Surrogate-model predictions:

1. SrCaThTe4 (strontium calcium thorium telluride) (space group P2/m): ML-r2SCAN distance to the next valence band 0.089 eV
2. Ba2CuO5C (space group I4/m): ML-r2SCAN shifted to the HSE06 gap refractive index at 589 nm (along c) 1.86